# ML estimates for materials that may not exist (not simulated directly)

Crystal & Theory & Remark & W$_{sep}$ [J/m²] \\
\hline
Sb(0001) on HfSiO4(100) (zircon structure) & ML-r2SCAN+rVV10 & this method failed a lab check & 0.35 \\